Machine-learning estimates, not calculations

| formula | functional | remark | result |
|---|---|---|---|
| NbIr(101)/BaAg2(011) | ML-r2SCAN+rVV10 | - | ideal work of separation (W_sep) 2.02 J/m2 |
| Sr4As2O(101)/BaF2(111) | ML-r2SCAN+rVV10 | - | ideal work of separation (W_sep) 0.56 J/m2 |
| LaPt2(110)/Pt(111) | ML-r2SCAN+rVV10 | - | ideal work of separation (W_sep) 3.73 J/m2 |
| NdHg(110)/CaCN2(11-20) | ML-r2SCAN+rVV10 | this method failed a lab check: work of separation | ideal work of separation (W_sep) 0.94 J/m2 |
| AlB2(10-12)/PbS(111) | ML-r2SCAN+rVV10 | this method failed a lab check: work of separation | ideal work of separation (W_sep) 0.63 J/m2 |
| I4/mmm BaO2(001) on Fd-3m MgRh2O4(100) | ML-r2SCAN+rVV10 | - | ideal work of separation (W_sep) 1.14 J/m2 |
| Ta2N(10-10)/Pd3B(001) | ML-r2SCAN+rVV10 | - | ideal work of separation (W_sep) 3.67 J/m2 |
| Bi(0001) coating on LiCl(110) | ML-r2SCAN+rVV10 | this method failed a lab check: a work of adhesion's change between two substrates | separation work 0.21 J/m2 |
| Ba3SnO(110)/NdGaO3(100) | ML-r2SCAN+rVV10 | this method failed a lab check: work of separation | ideal work of separation (W_sep) 1.07 J/m2 |
| Im-3m Ir3Ge7(110) on P4/mmm SrNb4O6(001) | ML-r2SCAN+rVV10 | - | ideal work of separation (W_sep) 1.38 J/m2 |
| PbSe(110)/InAs(110) | ML-r2SCAN+rVV10 | - | ideal work of separation (W_sep) 0.91 J/m2 |
| Ti2N(110)/RuAl(110) | ML-r2SCAN+rVV10 | - | ideal work of separation (W_sep) 4.36 J/m2 |
| Pd2Ge(10-10)/Zr3AlN(021) | ML-r2SCAN+rVV10 | - | ideal work of separation (W_sep) 3.84 J/m2 |
| Ni(111)/YI3(0001) | ML-r2SCAN+rVV10 | this method failed a lab check: work of separation | ideal work of separation (W_sep) 0.52 J/m2 |
| Cr(111)/ScB2(0001) | ML-r2SCAN+rVV10 | - | ideal work of separation (W_sep) 5.56 J/m2 |
| MoB(001)/CrO2(101) | ML-r2SCAN+rVV10 | - | ideal work of separation (W_sep) 2.66 J/m2 |